- LiLaAl4Ge4 (P-3m1): ML-r2SCAN predicted band gap 0.00 eV
- Y31.5Ti5.8B1.6O61.2 glass: ML-r²SCAN+rVV10 (remark: a learned potential made the glass) formation energy -3.74 eV atom⁻¹
- LaAuZn11 (C2/m): ML-r2SCAN plasma energy 5.23 eV
- amorphous Ca47La44Co9 oxide: ML-r²SCAN with HSE06's shift (remark: a learned potential made the glass; this method failed a lab check) predicted Tauc bandgap E_g 4.17 eV